Approximate values from a learned model for possibly hypothetical materials (not calculations):

Sc3MoGa2 (0001) in P-3m1, #164 by ML-r²SCAN → workfunction 3.2 eV
Hf3SnN in P4/mmm, #123 by ML-PBEsol → bulk modulus K 158 GPa
I4/mmm VNi3(101) on Pm-3m SrHg(100) by ML-r2SCAN+rVV10 (remark: this method failed a lab check) → ideal work of separation (W_sep) 2.9 J m-2
In0.1875Ga0.8125As/Ge0.9375Sn0.0625 heterostructure, coherently strained to (110)-oriented GaAs by ML-HSE06+SOC (remark: this method failed a lab check) → valence-band edge of In0.1875Ga0.8125As above that of Ge0.9375Sn0.0625 -0.6 eV
amorphous Fe60Al32Ge8 oxynitride with 21% N by ML-r2SCAN+rVV10 (remark: a learned potential made the glass) → Young's modulus of elasticity 123 GPa
scandium monotelluride (ScTe) in P6_3/mmc, #194, (10-10) facet by ML-RPBE → DFT-RPBE OH adsorption energy -1.9 eV
CaBi6V4O20 in P-1, #2, Si atom occupying a vanadium lattice site (Si_V) by ML-r2SCAN with HSE06 band edges (remark: further charges may be stable) → E(0/-) - E_VBM 0.7 eV
Li2Tl3Cd4Pb4Br21 in P1, #1 by ML-r2SCAN+rVV10 → electron band mass 1.4 m_e
Ag2ScRhO4 in P-3m1, #164 by ML-r²SCAN → electron band mass 0.7 m_e
a-Al0.45Mg0.44Ta0.11O1.39 by ML-r2SCAN with HSE06's shift (remark: a learned potential made the glass; this method failed a lab check) → estimated Tauc gap 5.3 eV
AgLaOS (102)/LaOCl (001) interface by ML-r2SCAN+rVV10 (remark: this method failed a lab check) → ideal work of separation (W_sep) 0.6 J m-2
a-Ge0.43Sb0.11Te0.46 by ML-r2SCAN+rVV10 (remark: a learned potential made the glass) → formation energy per atom (E_form) 0.1 eV/atom
CuRuO4 in I41md by ML-r²SCAN → E_f -0.8 eV/atom
GaAlAs2O8 in P-31m by ML-HSE06 → estimated band gap 3.9 eV
Au(111) on Li2SiO3(100) (lithium metasilicate structure) by ML-r2SCAN+rVV10 (remark: this method failed a lab check) → separation work 0.5 J m-2
Hf2CuGe2 in P4/mbm, (100) surface by ML-r²SCAN → surface formation energy 1.5 J m-2
Mg3Y on amorphous ZrO2 by ML-r²SCAN (remark: a learned potential made the glass; this method failed a lab check) → effective work function (EWF) 3.5 eV
GeSiS in P1, #1 by ML-HSE06 → estimated band gap 0.8 eV
FeAs4O11 in P3m1, #156 by ML-r2SCAN+U → estimated band gap 0.5 eV
Zn3Nb5 in P4/mmm by ML-PBEsol → G 47 GPa
BaAl2I4 in C2/m by ML-HSE06 → estimated band gap 2.4 eV
Sc4Ru5Ge in P4/mmm, #123 by ML-r²SCAN → ωp 5.7 eV
NPd8 in I4/mmm, #139 by ML-r²SCAN → E_f 0.1 eV/atom
Ta3V3MoW9 in Immm, #71 by ML-r²SCAN → αV/3 at 300 K 5 ppm/°C